Machine-learning estimates, not calculations

{"compound": "cubic SrF2(110)/tetragonal Sr2TiO4(110) junction", "method": "ML-r2SCAN+rVV10", "work per unit area to separate the interface into two free surfaces [J/m^2]": 0.75}
{"compound": "monoclinic ScTaO4(11-1)/tetragonal Sr4P2O(001) junction", "method": "ML-r2SCAN+rVV10", "work per unit area to separate the interface into two free surfaces [J/m^2]": 0.93}
{"compound": "orthorhombic CsO(011)/cubic Si(100) junction", "method": "ML-r2SCAN+rVV10", "work per unit area to separate the interface into two free surfaces [J/m^2]": 0.38}
{"compound": "monoclinic BiO2(100)/cubic SiGe(110) junction", "method": "ML-r2SCAN+rVV10", "work per unit area to separate the interface into two free surfaces [J/m^2]": 1.86}
{"compound": "I4/mmm SrGa4(101) on P4/mmm CuAu(101)", "method": "ML-r2SCAN+rVV10", "work per unit area to separate the interface into two free surfaces [J/m^2]": 2.14}
{"compound": "cubic YMg(100)/cubic BaSnO3(100) junction", "method": "ML-r2SCAN+rVV10", "remark": "this method failed a lab check: work of separation", "work per unit area to separate the interface into two free surfaces [J/m^2]": 4.14}
{"compound": "orthorhombic Ta5B6(010)/tetragonal AgGaSe2(101) junction", "method": "ML-r2SCAN+rVV10", "remark": "this method failed a lab check: work of separation", "work per unit area to separate the interface into two free surfaces [J/m^2]": 1.74}
{"compound": "cubic MgAg(100)/monoclinic TaSe3(001) junction", "method": "ML-r2SCAN+rVV10", "work per unit area to separate the interface into two free surfaces [J/m^2]": 1.45}
{"compound": "orthorhombic PtSi(011)/hexagonal Ru(10-10) junction", "method": "ML-r2SCAN+rVV10", "work per unit area to separate the interface into two free surfaces [J/m^2]": 3.83}
{"compound": "I4/mcm Nb5Si3(100) on Im-3m Ta(100)", "method": "ML-r2SCAN+rVV10", "work per unit area to separate the interface into two free surfaces [J/m^2]": 4.38}
{"compound": "Cmc21 Si2N2O(100) on I41/amd ScPO4(110)", "method": "ML-r2SCAN+rVV10", "work per unit area to separate the interface into two free surfaces [J/m^2]": 1.93}
{"compound": "hexagonal Re(10-11)/tetragonal TiGa3(001) junction", "method": "ML-r2SCAN+rVV10", "work per unit area to separate the interface into two free surfaces [J/m^2]": 5}
{"compound": "hexagonal Pd2Ge(10-10)/hexagonal In2Se3(10-10) junction", "method": "ML-r2SCAN+rVV10", "remark": "this method failed a lab check: work of separation", "work per unit area to separate the interface into two free surfaces [J/m^2]": 1.37}
{"compound": "hcp Os(0001)/cubic Nb3Sn(111) junction", "method": "ML-r2SCAN+rVV10", "work per unit area to separate the interface into two free surfaces [J/m^2]": 4.77}
{"compound": "1T-PdTe2(0001)/orthorhombic Bi2O2S(021) junction", "method": "ML-r2SCAN+rVV10", "remark": "this method failed a lab check: work of separation", "work per unit area to separate the interface into two free surfaces [J/m^2]": 0.37}
{"compound": "cubic Ar(100)/cubic Cu3NbSe4(100) junction", "method": "ML-r2SCAN+rVV10", "work per unit area to separate the interface into two free surfaces [J/m^2]": 0.17}
{"compound": "P63/mmc Tm(10-11) on P63/mmc MnTe(0001)", "method": "ML-r2SCAN+rVV10", "remark": "this method failed a lab check: work of separation", "work per unit area to separate the interface into two free surfaces [J/m^2]": 1.92}
{"compound": "tetragonal HfSiS(001)/rhombohedral InF3(10-14) junction", "method": "ML-r2SCAN+rVV10", "remark": "this method failed a lab check: work of separation", "work per unit area to separate the interface into two free surfaces [J/m^2]": 1.31}
{"compound": "P-3m1 Ti2O(10-10) on P-3m1 Ag2F(01-11)", "method": "ML-r2SCAN+rVV10", "work per unit area to separate the interface into two free surfaces [J/m^2]": 3.93}
{"compound": "monoclinic ScNbO4(110)/cubic CsCl(110) junction", "method": "ML-r2SCAN+rVV10", "work per unit area to separate the interface into two free surfaces [J/m^2]": 0.43}
{"compound": "cubic Bi2Sn2O7(110)/cubic PbSe(110) junction", "method": "ML-r2SCAN+rVV10", "work per unit area to separate the interface into two free surfaces [J/m^2]": 0.43}
{"compound": "orthorhombic Mo2C(101)/trigonal HfS2(0001) junction", "method": "ML-r2SCAN+rVV10", "remark": "this method failed a lab check: work of separation", "work per unit area to separate the interface into two free surfaces [J/m^2]": 1.68}
{"compound": "Fm-3m Na2Te(111) on P42/ncm AuI(001)", "method": "ML-r2SCAN+rVV10", "work per unit area to separate the interface into two free surfaces [J/m^2]": 0.25}
{"compound": "monoclinic TaAs2(10-1)/trigonal Sc2C(0001) junction", "method": "ML-r2SCAN+rVV10", "work per unit area to separate the interface into two free surfaces [J/m^2]": 2.92}
{"compound": "cubic CoSi2(111)/cubic YB6(111) junction", "method": "ML-r2SCAN+rVV10", "work per unit area to separate the interface into two free surfaces [J/m^2]": 2.21}
{"compound": "hexagonal LaZn5(0001)/cubic TbHg(111) junction", "method": "ML-r2SCAN+rVV10", "work per unit area to separate the interface into two free surfaces [J/m^2]": 2.53}
{"compound": "hexagonal Mg(10-11)/tetragonal MnIr(110) junction", "method": "ML-r2SCAN+rVV10", "work per unit area to separate the interface into two free surfaces [J/m^2]": 3.06}
{"compound": "cubic ScAs(100)/tetragonal SrWO4(001) junction", "method": "ML-r2SCAN+rVV10", "remark": "this method failed a lab check: work of separation", "work per unit area to separate the interface into two free surfaces [J/m^2]": 1.25}
{"compound": "Pd(001) bonded to B-terminated AlB2(0001)", "method": "ML-r2SCAN+rVV10", "remark": "this method has passed no lab check, and failed one on pairs that react", "reversible work per unit area to separate the interface into two free surfaces [J/m^2]": 3.69}
{"compound": "rock-salt KI(100)/rhombohedral KYS2(0001) junction", "method": "ML-r2SCAN+rVV10", "work per unit area to separate the interface into two free surfaces [J/m^2]": 0.33}
{"compound": "tetragonal Ni3P(101)/antifluorite Na2Te(111) junction", "method": "ML-r2SCAN+rVV10", "remark": "this method failed a lab check: work of separation", "work per unit area to separate the interface into two free surfaces [J/m^2]": 0.9}
{"compound": "rhombohedral LaCuO3(01-12)/α-CdP2(100) junction", "method": "ML-r2SCAN+rVV10", "remark": "this method failed a lab check: work of separation", "work per unit area to separate the interface into two free surfaces [J/m^2]": 2.43}